Estimates, from a fitted model

Columns: ML-estimated fundamental band gap [eV]; ML-estimated volume per atom [Å³]
InP₀.₈₃Sb₀.₁₇ is 0.95, 26.8
Al₁₀Mg₈B₁₂O₄₁ is 8.51, 8.46
Al₂GaAg₃Se₆ is 2.31, 24.1
AlIn0.94GaGe0.06Sb3 is 0.80, 30.2
Al₆Sr₂Ba₄SeO₁₈ is 5.15, 15.66
GaInTe₃ is 1.06, 33.1
CoBi₀.₉₅Sb₀.₀₅O₃ (space group P-1, #2) is 1.69, 13.00
Sn₄ErCaN₇ is 1.98, 13.38